Estimates for ideal, clean interfaces

According to surrogate r2SCAN+rVV10, the Nb₂AlC (101̄0)/V₆Si₅ (011) interface has a W_sep of 2.77 J/m2.

According to surrogate r2SCAN+rVV10, the tungsten carbide (101̄0)/indium (001) interface has a W_sep of 2.07 J/m2.

According to surrogate r2SCAN+rVV10, the hexagonal cobalt (101̄0)/rhodium (100) interface has a W_sep of 4.34 J/m2.

According to surrogate r2SCAN+rVV10, the neodymium (0001)/diiridium phosphide (110) interface has a W_sep of 3.91 J/m2.